crystal	space group	functional	result
Li3SnBi2Te2O	P4/nmm, No. 129	ML-DFT-r2SCAN	formation energy -0.89 eV/atom
SrBrCl	Pnma, No. 62	ML-r²SCAN+rVV10	effective mass of electrons 0.52 m0